Machine-learning estimates, not calculations

1. MoC (11-20) (P-6m2)/Ni3S2 (10-11) (R32) interface: ML-estimated r2SCAN+rVV10 work of interfacial separation 2.74 J/m²
2. LiAlSi (110) (F-43m)/GaAs (110) (F-43m) interface: ML-estimated r2SCAN+rVV10 work of interfacial separation 1.92 J/m²
3. CuZn(110) on HfC(001) (rock salt structure): ML-estimated r2SCAN+rVV10 (remark: this method has passed no lab check, and failed one on pairs that react) work of separation (WoS) 2.23 J/m²
4. R-3m NaYS2(0001) on F-43m BAs(111)A: ML-estimated r2SCAN+rVV10 work of interfacial separation 0.33 J/m²
5. P6/mmm YB2(10-11) on R-3m YOF(01-12): ML-estimated r2SCAN+rVV10 (remark: this method failed a lab check: work of separation) work of interfacial separation 1.17 J/m²
6. Zr (10-11) (P63/mmc)/Ta2B (001) (I4/mcm) interface: ML-estimated r2SCAN+rVV10 work of interfacial separation 4.33 J/m²
7. Pd20Te7 (11-20) (R-3)/Co2AlSi2 (0001) (P-3m1) interface: ML-estimated r2SCAN+rVV10 work of interfacial separation 2.95 J/m²
8. Nb3Pt (111) (Pm-3n)/YGa2 (0001) (P6/mmm) interface: ML-estimated r2SCAN+rVV10 work of interfacial separation 4.08 J/m²
9. Ta(110) on Si3N4(0001) (α-silicon nitride structure): ML-estimated r2SCAN+rVV10 (remark: this method failed its lab check) work of separation (WoS) 3.18 J/m²
10. Ta3B2 (100) (P4/mbm)/Sc3InN (110) (Pm-3m) interface: ML-estimated r2SCAN+rVV10 work of interfacial separation 3.35 J/m²
11. interface between Pt (001) and Co2Si-structured Ni2Si (100): ML-estimated r2SCAN+rVV10 (remark: this method has passed no lab check, and failed one on pairs that react) work of separation (WoS) 4.13 J/m²
12. Ru (10-11) (P63/mmc)/SrMg (100) (Pm-3m) interface: ML-estimated r2SCAN+rVV10 work of interfacial separation 2.89 J/m²
13. TmAu (110) (Pm-3m)/Ru2Si (100) (Pnma) interface: ML-estimated r2SCAN+rVV10 work of interfacial separation 3.71 J/m²
14. interface between CuAu (101) and antifluorite-structured Li2O (110): ML-estimated r2SCAN+rVV10 (remark: this method failed a lab check: a work of adhesion's change between two substrates) work of separation (WoS) 1.17 J/m²
15. NiAl (111) (Pm-3m)/GeTe (111) (Fm-3m) interface: ML-estimated r2SCAN+rVV10 (remark: this method failed a lab check: work of separation) work of interfacial separation 2.27 J/m²
16. YbIn (110) (Pm-3m)/B13C2 (01-15) (R-3m) interface: ML-estimated r2SCAN+rVV10 work of interfacial separation 2.72 J/m²